Provenance: each value below was estimated by a machine-learned model emulating the named method, and none was calculated or measured. Some random noise has been added.

Next is the Cl interstitial and a single In atom replacing Ge in adjacent positions in the germanium lattice, where ML-estimated HSE06 puts the pair dissociation energy (energy needed to split the neutral pair into isolated neutral defects) at about 0.7 eV.
Within the ML-estimated HSE06 approximation, the defect-pair binding energy (all species neutral, positive for attraction) for SiGe, ordered as zinc blende (the real alloy is random) containing the O_Si substitutional defect and the Na interstitial as nearest neighbours takes the value 1.77 eV.
[ML-estimated HSE06] The defect binding energy (pair and separate parts all uncharged, positive means bound) for the Hf interstitial directly beside a substitutional H atom in Si is about 3.0 eV.
Density functional theory with ML-estimated HSE06 puts the binding energy (drop in energy from two distant neutral defects to one neutral pair) for silicon containing one La atom in place of a host Si atom and Re on a host lattice site as nearest neighbours at 2.73 eV.
With exchange and correlation described by ML-estimated HSE06, the pair binding energy for germanium containing substitutional Ru on the Ge site and substitutional P as nearest neighbours (remark: all defects neutral) is 1.5 eV.
The ML-estimated HSE06 data give the binding energy (energy released when two neutral defects form a neutral pair) for SiGe containing Se at a site normally held by Ge and substitutional Cd on the Ge site as nearest neighbours as about 1.7 eV.
In ML-estimated HSE06, the neutral binding energy (referenced to the two isolated neutral defects, positive if pairing is favoured) associated with silicon with Zr at a site normally held by Si sitting right next to Zr substituting for Si is about 2.2 eV.
Method: ML-estimated HSE06; property: pairing energy (isolated neutral defects minus neutral pair, positive if bound); structure: SiGe, ordered as zinc blende (the real alloy is random) with the Mg-on-Ge substitution sitting right next to C occupying one Si site; value: 1.2 eV.
Entry for the nearest-neighbour pair of La at a site normally held by Si and the Zn-on-Si substitution in SiGe, ordered as zinc blende (the real alloy is random): ML-estimated HSE06 binding energy (neutral pair relative to its separate neutral parts, positive if bound) = about 0.63 eV.
[ML-estimated HSE06] The sequential binding energy (energy with which the preformed neutral cluster holds one further neutral interstitial) for F at an interstitial site held at the dopant-decorated vacancy As2V in germanium is about 1.7 eV.
